Rough figures, taken from calculations and perturbed at random

Q: What does approximate HSE06 give for In at the Hf position adjacent to Zr at the Hf position in monoclinic HfO2 [P21/c, no. 14]?
A: The (0/1+) CTL above the VBM is -0.1 eV.